These calculated values have been blurred a little, so none is exact

1. polar orthorhombic HfO2, Sc_Hf substitutional defect as a nearest neighbour of Al on the Hf sublattice: approximate HSE06 (remark: the host may rearrange around Al_Hf–Sc_Hf(0)) 0/-2 ionization level above the VBM 1.58 eV